Approximate values from a learned model for materials that may not exist (not first-principles results):

[ML-r2SCAN meta-GGA] face-centered tetragonal In, isolated Sr solute atom: enthalpy of solution from the pure element = -1.4 eV
[ML-r2SCAN meta-GGA] amorphous La0.51Hf0.49O1.75 (remark: a learned potential made the glass): ε(0) = 22
[ML-r2SCAN meta-GGA] ScCuP (space group I4/mmm): plasma frequency ωp = 3.7 eV
[ML-r²SCAN+rVV10] hexagonal Na2PbPuBr8 (space group #176): CBM effective mass = 16 m0